Q: What does ML-r2SCAN give for amorphous Si62Ca20Ge18 oxide (remark: a learned potential made the glass)?
A: The static dielectric constant is 6.10.

Task: estimate the ML-r2SCAN result for amorphous zirconium lanthanum oxide (Zr0.83La0.17O1.915) (remark: a learned potential made the glass).
Answer: static dielectric constant 24.3

Q: What does ML-r2SCAN give for amorphous As-Se-Ge (41 at.% Se and 3 at.% Ge, balance As) (remark: a learned potential made the glass)?
A: The static dielectric constant is 12.0.

Task: estimate the ML-r2SCAN result for amorphous Ta82Y18 oxide (remark: a learned potential made the glass).
Answer: static dielectric constant 18.7

Task: estimate the ML-r2SCAN result for amorphous Se-As-Sb (21 at.% As and 13 at.% Sb, balance Se) (remark: a learned potential made the glass).
Answer: static dielectric constant 15.2

Q: What does ML-r2SCAN give for amorphous Te-Ga-Zn (20 at.% Ga and 13 at.% Zn, balance Te) (remark: a learned potential made the glass)?
A: The static dielectric constant is 19.7.

Task: estimate the ML-r2SCAN result for amorphous SiHfBON (30 at.% Si, 4.9 at.% Hf, 3 at.% B, 37.2 at.% O and 24.8 at.% N) (remark: a learned potential made the glass).
Answer: static dielectric constant 6.92

Q: What does ML-r2SCAN give for amorphous SrHfON (39.7 at.% Sr, 9.9 at.% Hf, 32.3 at.% O and 18.2 at.% N) (remark: a learned potential made the glass)?
A: The static dielectric constant is 15.4.